Estimates, from a fitted model

La₄Al₅Ge₆ is characterized by an ML-estimated α_L of 14 ×10⁻⁶ K⁻¹.
The ML-estimated linear thermal expansion coefficient of Co₀.₇Fe₃.₃N is 7.2 ppm/°C (room temperature).
Importantly, the ML-estimated coefficient of linear thermal expansion of I₅F₁₉ is 29.9 10⁻⁶/K.